A fitted model's guesses

ML-DFT-r2SCAN run on cubic Nb3C [No. 223], (310) surface finished: γ_surf = 2.52 J m⁻²
ML-RPBE run on monoclinic Ru2TiO6 [No. 12], (001) surface finished: adsorption energy of CO calculated with the RPBE functional = -0.82 eV
ML-HSE06 + spin-orbit coupling run on In0.3125Al0.6875As0.1875P0.8125/Hg0.1875Zn0.8125S0.5Se0.5 heterostructure, strained to In0.375Al0.625As (001) (remark: this method failed a lab check) finished: valence-band offset (In0.3125Al0.6875As0.1875P0.8125 minus Hg0.1875Zn0.8125S0.5Se0.5) = 0.27 eV
ML-DFT-r2SCAN run on Si5GeW3 [P42/mcm], (001) surface finished: workfunction = 4.59 eV